Surrogate-model predictions for real and hypothetical materials:

Q: What does ML-r²SCAN give for Ir solute in Au at 650 K?
A: The Gibbs free energy of grain boundary segregation is -0.06 eV.

Task: estimate the ML-r²SCAN result for Tl in Al at 400 K.
Answer: Gibbs free energy of grain boundary segregation -0.77 eV